Estimated by a model fitted to DFT

- Ca₂PI(10-14) with an Ir₃Ge₇(100) overlayer: ML-estimated r²SCAN+rVV10 (remark: this method failed a lab check: work of separation) work of separation per unit area 1.2 J/m²
- Li(100) with a VTc(110) overlayer: ML-estimated r²SCAN+rVV10 work of separation per unit area 2.4 J/m²
- SrHg(110) with a SrTl(110) overlayer: ML-estimated r²SCAN+rVV10 work of separation per unit area 1.4 J/m²
- HfSiS(001) with an YCu₅(10-10) overlayer: ML-estimated r²SCAN+rVV10 work of separation per unit area 1.6 J/m²
- Pm-3n V3Sb(110) on P63/mmc Ru(10-11): ML-estimated r²SCAN+rVV10 work of separation per unit area 5.9 J/m²
- Pm-3n W(100) on P4/nmm BaHBr(001): ML-estimated r²SCAN+rVV10 (remark: this method failed a lab check: work of separation) work of separation per unit area 0.7 J/m²
- cubic TaN(100) with a Hf₂Te(100) overlayer: ML-estimated r²SCAN+rVV10 work of separation per unit area 2 J/m²
- Ni₃Si(110) with a Pd(110) overlayer: ML-estimated r²SCAN+rVV10 work of separation per unit area 4.7 J/m²
- W₂B(211) with a ScAl₃(100) overlayer: ML-estimated r²SCAN+rVV10 work of separation per unit area 4.1 J/m²
- CuS₂(110) with a Mn₅Ge₃(10-10) overlayer: ML-estimated r²SCAN+rVV10 work of separation per unit area 2.2 J/m²
- P63/mmc Tl(10-10) on F-43m ZnS(100): ML-estimated r²SCAN+rVV10 (remark: this method failed a lab check: work of separation) work of separation per unit area 0.6 J/m²
- Al(100) with an YRh₂(100) overlayer: ML-estimated r²SCAN+rVV10 work of separation per unit area 3.9 J/m²
- ZrS(001) with a TiSb₂(101) overlayer: ML-estimated r²SCAN+rVV10 work of separation per unit area 0.7 J/m²
- I4/mcm RbN3(100) on R-3m CaCN2(11-20): ML-estimated r²SCAN+rVV10 work of separation per unit area 0.6 J/m²
- Fe₂B(101) with a LiTl(110) overlayer: ML-estimated r²SCAN+rVV10 work of separation per unit area 2.1 J/m²
- Y₃TaO₇(100) with a ThTe(110) overlayer: ML-estimated r²SCAN+rVV10 (remark: this method failed a lab check: work of separation) work of separation per unit area 1.5 J/m²
- BaMg₂As₂(0001) with a TbMg(100) overlayer: ML-estimated r²SCAN+rVV10 (remark: this method failed a lab check: work of separation) work of separation per unit area 1.6 J/m²
- cubic HfO₂(111) with a CaMg₂Sb₂(0001) overlayer: ML-estimated r²SCAN+rVV10 work of separation per unit area 0.8 J/m²
- P-3m1 NiTe2(0001) on P6/mmm CoSn(0001): ML-estimated r²SCAN+rVV10 work of separation per unit area 1.7 J/m²
- zinc-blende BN(111)B with a TiTe₂(0001) overlayer: ML-estimated r²SCAN+rVV10 (remark: this method failed a lab check: work of separation) work of separation per unit area 0.7 J/m²
- Ti(0001) on a SiO₂(110) (rutile type) substrate: ML-estimated r²SCAN+rVV10 (remark: this method failed a lab check: a work of adhesion's change between two substrates) interface separation energy 2.5 J/m²
- WN(10-10) with a Sn(100) overlayer: ML-estimated r²SCAN+rVV10 work of separation per unit area 0.8 J/m²
- triclinic HfZrO₄(001) [baddeleyite (001)] with a LaSb(100) overlayer: ML-estimated r²SCAN+rVV10 (remark: this method failed a lab check: work of separation) work of separation per unit area 0.9 J/m²
- Ce(111) on Li-ended LiAlO2(101) (γ-LiAlO2 structure): ML-estimated r²SCAN+rVV10 (remark: this method failed a lab check: a work of adhesion's change between two substrates) interface separation energy 1.1 J/m²